Estimates for ideal, clean interfaces

{"formula": "orthorhombic RuSb₂ (101)/tetragonal Sr₄As₂O (001)", "xc": "surrogate r2SCAN+rVV10", "ideal work of separation [J/m2]": 1.32}